Approximate values from a learned model.

[ML-DFT-PBEsol] CoSe7 [Fm-3m]: ρ(300 K) = 50 μΩ cm